Within ML-DFT-HSE06, KMnAs3O9 [Pbcm] is found to have an estimated Eg^dir of 3.45 eV.
GeC2SNCl5F8 [P2_1/c] was studied in ML-r2SCAN+rVV10, where its estimated Eg^dir equals 3.47 eV.
Within ML-r2SCAN+rVV10, Y6Pa3Ag9Te4S28 [P2_1] is found to have an estimated Eg^dir of 1.01 eV.
RaPbMgMoO6 [P2_1] was studied in ML-DFT-HSE06, where its estimated Eg^dir equals 3.37 eV.
Gd3Ti4SbO14 [P2_1] was studied in ML-r2SCAN+U, where its estimated Eg^dir equals 2.66 eV.
Within ML-r2SCAN+rVV10, FrBiWMoO8 [P-1] is found to have an estimated Eg^dir of 3.15 eV.
ordered Cs1.5Rb0.5CuAs [Pm] was studied in ML-DFT-HSE06, where its estimated Eg^dir equals 1.63 eV.
Within ML-DFT-HSE06, MnBi2(O2)(AsO4)2 [Fdd2] is found to have an estimated Eg^dir of 3.06 eV.
Within ML-r2SCAN+rVV10, Cs7O2ICl2 [I4/mmm] is found to have an estimated Eg^dir of 1.17 eV.
Within ML-DFT-r2SCAN, Cs4Si4H2S2O7 [R3] is found to have an estimated Eg^dir of 4.82 eV.
GaTeS3 [P2_1/c] was studied in ML-r2SCAN+rVV10, where its estimated Eg^dir equals 0.41 eV.
Ra4CuAsS3 [P-3m1] was studied in ML-DFT-HSE06, where its estimated Eg^dir equals 1.40 eV.